Estimated by a model fitted to DFT

| Formula | Method | Remark | Work of separation [J/m²] |
|---|---|---|---|
| tetragonal PdHg(110)/CrB-type NiB(111) | estimated r2SCAN+rVV10 | - | 2.27 |
| Ce(001)–HfO$_{2}$(100) (polar orthorhombic hafnia structure) interface | estimated r2SCAN+rVV10 | this method failed a lab check: a work of adhesion's change between two substrates | 1.92 |
| orthorhombic CaTi$_{2}$O$_{4}$(010)/monoclinic As$_{2}$Te$_{3}$(100) | estimated r2SCAN+rVV10 | this method failed a lab check: work of separation | 1.17 |
| tetragonal TaP(101)/cubic GeTe(100) | estimated r2SCAN+rVV10 | this method failed a lab check: work of separation | 1.71 |
| orthorhombic SrGd$_{2}$O$_{4}$(001)/sillenite Bi$_{12}$GeO$_{20}$(100) | estimated r2SCAN+rVV10 | - | 1.26 |
| P-3m1 Ge2As2Te5(0001) on F-43m LiZnN(110) | estimated r2SCAN+rVV10 | - | 0.5 |
| orthorhombic RuB$_{2}$(110)/β-Mn-type Mo$_{3}$Al$_{2}$C(110) | estimated r2SCAN+rVV10 | - | 3.92 |
| fcc Au(100)/c-BN(110) | estimated r2SCAN+rVV10 | this method failed a lab check: work of separation | 0.7 |
| spinel Co$_{3}$O$_{4}$(110)/monoclinic BiScO$_{3}$(010) | estimated r2SCAN+rVV10 | - | 1.84 |
| cubic ScAuSn(100)/tetragonal TeO$_{2}$(101) | estimated r2SCAN+rVV10 | - | 1.61 |
| hexagonal Be(10-11)/orthorhombic IrGe(011) | estimated r2SCAN+rVV10 | - | 2.92 |
| I41md NbP(101) on Fd-3m NdMg2(110) | estimated r2SCAN+rVV10 | - | 2.91 |